- Au1 Co1 Ni2 Zn4 (#166): ML-r²SCAN resistivity times mean free path along best axis 12.0 ×10⁻¹⁶ Ω m²
- Cu1 In2 Tm6 (#12): ML-r²SCAN least unscreened plasma energy over polarisations 1.78 eV